Estimates, from a fitted model

Columns: ML-estimated band-gap energy [electron volts]; ML-estimated enthalpy of formation [eV/atom]; ML-estimated Debye temperature [K]
YbP₂BiO₈ | 3.50, -2.70, 390
Ba₄Ge₃S₉Br₂ | 2.86, -1.55, 210
Sr2Sb7HO14 | 2.95, -1.80, 240
Dy0.1Ho1.9Ti2O7 | 3.64, -3.65, 520
SiS | 1.66, -0.59, 330
K0.3Cs0.7AuI4O12 | 2.59, -0.48, 190
K3GdBr6 | 4.65, -2.10, 150
Rb₂MgSn₃S₈ | 2.45, -0.95, 200